Surrogate-model predictions

[ML-r2SCAN+rVV10] face-centered cubic Rh (100)/hexagonal Pd2Ge (10-10) interface: work of separation W_sep = 4.02 J/m2
[ML-r2SCAN+rVV10] tetragonal CoPt (100)/cubic ZnS (111)B interface (remark: this method failed a lab check: work of separation): work of separation W_sep = 1.75 J/m2
[ML-r2SCAN+rVV10] B35 CoSn (20-21)/hexagonal Ti2InN (0001) interface: work of separation W_sep = 3.99 J/m2
[ML-r2SCAN+rVV10] R-3c Ni3C(01-12) on P63mc AlN(10-10) (remark: this method failed a lab check: work of separation): work of separation W_sep = 2.6 J/m2
[ML-r2SCAN+rVV10] Fd-3m ScNi2(111) on Pm-3m SrZrO3(110) (remark: this method failed a lab check: work of separation): work of separation W_sep = 1.98 J/m2
[ML-r2SCAN+rVV10] CsCl-type PrMg (100)/TiAl3-type NbGa3 (112) interface: work of separation W_sep = 2.41 J/m2
[ML-r2SCAN+rVV10] Fm-3m Co2MnSi(111) on I4/m Ti5Se4(110): work of separation W_sep = 2.3 J/m2
[ML-r2SCAN+rVV10] P63/mmc Pt2Si3(0001) on Pm-3m LiTl(110): work of separation W_sep = 1.91 J/m2
[ML-r2SCAN+rVV10] P63/mmc Hf2S(0001) on P-6m2 MoC(11-20): work of separation W_sep = 4.83 J/m2
[ML-r2SCAN+rVV10] I41/amd Mo2N(101) on Fm-3m TaC(100): work of separation W_sep = 3.67 J/m2
[ML-r2SCAN+rVV10] cubic Fe (110)/rhombohedral Ga2O3 (10-11) interface (remark: this method failed a lab check: work of separation): work of separation W_sep = 2.33 J/m2
[ML-r2SCAN+rVV10] trigonal La2O3 (0001)/cubic CaS (100) interface: work of separation W_sep = 0.73 J/m2
[ML-r2SCAN+rVV10] hexagonal YGa2 (10-11)/orthorhombic AlGaN2 (010) [wurtzite (10-10)] interface (remark: this method failed a lab check: work of separation): work of separation W_sep = 1.82 J/m2
[ML-r2SCAN+rVV10] MAX-phase Zr2InN (0001)/hexagonal ZrNi3 (0001) interface: work of separation W_sep = 4.3 J/m2
[ML-r2SCAN+rVV10] La (001) deposited on LaAlO3 (10−14) (remark: this method failed a lab check: a work of adhesion's change between two substrates): work of separation W_sep = 1.52 J/m2
[ML-r2SCAN+rVV10] TiSi2 (001) [Fddd]/inverse perovskite Ti3AlN (100) interface: work of separation W_sep = 3.41 J/m2
[ML-r2SCAN+rVV10] cubic LaRh2 (110)/tetragonal Zr3Si (110) interface: work of separation W_sep = 4.34 J/m2
[ML-r2SCAN+rVV10] hexagonal MoP (10-11)/α-BaCu2Se2 (001) interface (remark: this method failed a lab check: work of separation): work of separation W_sep = 2.2 J/m2
[ML-r2SCAN+rVV10] Ce(001) on PtSi(111) (MnP structure) (remark: this method has passed no lab check, and failed one on pairs that react): work of separation W_sep = 3.36 J/m2
[ML-r2SCAN+rVV10] β-Li3Sb (100)/cubic CdTe (100) interface: work of separation W_sep = 1.47 J/m2
[ML-r2SCAN+rVV10] Pm-3m LaSn3(111) on Pm-3n V3Si(111): work of separation W_sep = 2.93 J/m2
[ML-r2SCAN+rVV10] rhombohedral TlErS2 (0001)/A-Nd2O3 (01-11) interface: work of separation W_sep = 0.45 J/m2
[ML-r2SCAN+rVV10] bct In (110)/monoclinic AlNbO4 (20-1) interface (remark: this method failed a lab check: work of separation): work of separation W_sep = 0.33 J/m2
[ML-r2SCAN+rVV10] rhombohedral Sb (0001)/rhombohedral Sb2Te2Se (0001) interface (remark: this method failed a lab check: work of separation): work of separation W_sep = 0.38 J/m2